Estimated by a model fitted to DFT

Crystal  Symmetry  System  Theory  Remark  Result
3C-SiC  F-43m  Ag on C's site next to S on C's site  ML-estimated HSE06  -  binding energy (isolated defects minus complex) for neutral pair from neutral constituents 3.09 eV
ordered Hf0.5Zr0.5O2  No. 7  hafnium-site tungsten complexed with hafnium-site rhenium, ordered alloy  surrogate HSE06  -  binding energy (isolated defects minus complex) for (Re_Hf–W_Hf)³⁺ formed from Re_Hf⁺ + W_Hf²⁺ 0.03 eV
ZnSe  F-43m  Fe migration by the interstitial mechanism, zinc-blende, charge +2  ML-r2SCAN  -  migration barrier 0.6 eV
zircon-type hafnium silicate  -  silicon-site scandium complexed with silicon-site beryllium  ML-predicted HSE06  -  binding energy (isolated defects minus complex) for (Be_Si–Sc_Si)⁰ formed from Be_Si⁰ + Sc_Si⁰ 1.31 eV
Si  Fd-3m  Cu migration by the vacancy mechanism, diamond-cubic, on Si's site, paired with a vacancy of Si, charge +1  surrogate r2SCAN  -  migration barrier 1.07 eV
indium phosphide (InP)  -  indium-site antimony complexed with indium-site boron  ML-estimated HSE06  -  binding energy (isolated defects minus complex) for neutral pair from neutral constituents 0.08 eV
h-BN  P63/mmc  vacancy of N next to interstitial Mn  ML-estimated HSE06  -  binding energy (isolated defects minus complex) for (V_N–Mn_i)⁰ formed from V_N⁰ + Mn_i⁰ 3.79 eV
monoclinic hafnium oxide  -  hafnium vacancy complexed with hafnium-site arsenic  estimated HSE06  -  binding energy (isolated defects minus complex) for Fermi level at the conduction band minimum -1.52 eV
gallium nitride (GaN)  -  interstitial oxygen atom complexed with gallium-site tin  estimated HSE06  -  binding energy (isolated defects minus complex) for (Sn_Ga–O_i)⁺ formed from Sn_Ga⁺ + O_i⁰ -0.04 eV
alpha-Al2O3  R-3c  Y on Al's site next to interstitial C  surrogate HSE06  -  binding energy (isolated defects minus complex) for (Y_Al–C_i)²⁺ formed from Y_Al⁰ + C_i²⁺ 0.5 eV
tetragonal zirconia  -  vacancy-assisted diffusion of substitutional nitrogen on oxygen sites, 1- charge state  ML-r2SCAN  -  migration barrier 2.3 eV
β-Ga2O3  C2/m  P on O's site next to Ta on Ga's site  ML-HSE06  -  binding energy (isolated defects minus complex) for neutral pair from neutral constituents 1.76 eV
alpha-quartz silica  -  interstitial lithium atom complexed with an interstitial copper atom  estimated HSE06  shallow levels aren't counted  transition level ε(3+/2+) measured from the VBM 0.89 eV
aluminum nitride (AlN)  -  nitrogen-site carbon complexed with aluminum-site arsenic  ML-HSE06  -  binding energy (isolated defects minus complex) for neutral pair from neutral constituents 3.23 eV
tetragonal rutile tin dioxide  -  tin-site zinc complexed with tin-site lithium  ML-HSE06  -  binding energy (isolated defects minus complex) for neutral pair from neutral constituents 1.84 eV